Calculated results with some random noise added

α-quartz SiO2 (P3221), C on O's site next to N on O's site / approximate HSE06 (remark: C_O–N_O(+3) may not be converged; the host may rearrange around C_O–N_O(+3)) / transition level below conduction band (+3/+1) 6.72 eV
alpha-quartz GeO2 (P3121), Al on Ge's site next to a vacancy of O / approximate HSE06 / energy of the +1/0 transition below the conduction band bottom 1.9 eV
3C-GaP, N on P's site next to O on P's site / approximate HSE06 / 0/-1 level below the conduction band minimum 0.76 eV
monoclinic HfO2, S_O-S_O pair / approximate HSE06 (remark: S_O–S_O(+6) may not be converged; the host may rearrange around S_O–S_O(+6); a level of S_O–S_O may be missing) / transition level below conduction band (+6/+4) 4.24 eV